Properties predicted by machine learning for real and hypothetical materials (not calculations):

Crystal	Space group	Theory	Predicted bandgap energy [eV]
Ag3Sb3PBrCl16	P21/c	ML-r²SCAN+rVV10	2.1